amorphous Mg38Si27Ba22Al13 oxynitride with 16% N
functional: ML-r²SCAN
remark: a learned potential made the glass
static relative permittivity εr: 11

glassy As₄₆Hf₁₉Si₃₅
functional: ML-r²SCAN
remark: a learned potential made the glass
static relative permittivity εr: 17

glassy Zr₀.₄₂Ti₀.₂₈Hf₀.₂₄Nb₀.₀₆O₂.₀₃
functional: ML-r²SCAN
remark: a learned potential made the glass
static relative permittivity εr: 24

glassy Te₀.₈₆Nb₀.₁₄O₂.₀₇
functional: ML-r²SCAN
remark: a learned potential made the glass
static relative permittivity εr: 26

glassy Ga₂₇Ge₂₂Te₅₁
functional: ML-r²SCAN
remark: a learned potential made the glass
static relative permittivity εr: 19

glassy As₂₃Ge₄₃Se₃₄
functional: ML-r²SCAN
remark: a learned potential made the glass
static relative permittivity εr: 19

glassy Ti₀.₈₆La₀.₁₄O₁.₉₃
functional: ML-r²SCAN
remark: a learned potential made the glass
static relative permittivity εr: 31

glassy SiAlBOxNy (Si:Al:B = 79:17:4, O:N = 78:22)
functional: ML-r²SCAN
remark: a learned potential made the glass
static relative permittivity εr: 5.2

amorphous Sr37Te63
functional: ML-r²SCAN
remark: a learned potential made the glass
static relative permittivity εr: 18

glassy SiMgOxNy (Si:Mg = 96:4, O:N = 23:77)
functional: ML-r²SCAN
remark: a learned potential made the glass
static relative permittivity εr: 8

amorphous Hf77Si23 oxynitride with 14% N
functional: ML-r²SCAN
remark: a learned potential made the glass
static relative permittivity εr: 16

glassy B₀.₆₈Al₀.₃₂O₁.₅
functional: ML-r²SCAN
remark: a learned potential made the glass
static relative permittivity εr: 4.7

glassy Hf₀.₄₈Ga₀.₂₈Zn₀.₂In₀.₀₄O₁.₆₄
functional: ML-r²SCAN
remark: a learned potential made the glass
static relative permittivity εr: 16

glassy Al₀.₄₂Zr₀.₂₈Nb₀.₁₈Y₀.₁₂O₁.₈₂
functional: ML-r²SCAN
remark: a learned potential made the glass
static relative permittivity εr: 17

amorphous Ge69Ga22In9 oxide
functional: ML-r²SCAN
remark: a learned potential made the glass
static relative permittivity εr: 8

glassy AlBOxNy (Al:B = 66:34, O:N = 61:39)
functional: ML-r²SCAN
remark: a learned potential made the glass
static relative permittivity εr: 8

glassy Zn₀.₄₁In₀.₃₇Hf₀.₂₂O₁.₄₀₅
functional: ML-r²SCAN
remark: a learned potential made the glass
static relative permittivity εr: 16

amorphous Al47Nb30La23 oxide
functional: ML-r²SCAN
remark: a learned potential made the glass
static relative permittivity εr: 17

glassy H₅₃Zr₄₇ (1.951 g/cc)
functional: ML-r²SCAN
remark: a learned potential made the glass
static relative permittivity εr: 16

glassy As₂₅S₄₆Se₂₉
functional: ML-r²SCAN
remark: a learned potential made the glass
static relative permittivity εr: 8

amorphous P7Se88S5
functional: ML-r²SCAN
remark: a learned potential made the glass
static relative permittivity εr: 8

amorphous In58Zn25Ge9Sn8 oxide
functional: ML-r²SCAN
remark: a learned potential made the glass
static relative permittivity εr: 15

glassy Y₀.₆₅B₀.₂₈Al₀.₀₇O₁.₅
functional: ML-r²SCAN
remark: a learned potential made the glass
static relative permittivity εr: 14

glassy ZrAlScOxNy (Zr:Al:Sc = 62:23:15, O:N = 50:50)
functional: ML-r²SCAN
remark: a learned potential made the glass
static relative permittivity εr: 24